Predictions of a model fitted to DFT for possibly hypothetical materials (not first-principles results)

| crystal | symmetry | functional | vibrational free energy (100 K) [meV/atom] |
|---|---|---|---|
| W7Ge3 | P42/m | ML-r2SCAN meta-GGA | 27.0 |